compound	symmetry	case	method	result
Ba<sub>7</sub>NiGa<sub>16</sub>Te<sub>16</sub>Se<sub>16</sub>	P2	-	ML-HSEsol	predicted energy gap 1.59 eV
Nb	Im-3m	dilute Zr solute	ML-r2SCAN	heat of solution ΔH<sub>sol</sub> from the pure element 0.41 eV